Estimated by a model fitted to DFT

surrogate r2SCAN run on monoclinic HfO₂ [#14], vacancy-assisted diffusion of substitutional Be on Hf sites, net charge -6 finished: migration barrier = 1.92 eV
ML-predicted HSE06 run on 4H-SiC, complex of a Na interstitial and a B atom occupying a Si lattice site finished: binding energy Eb for EF at midgap (positive = bound) = 0.93 eV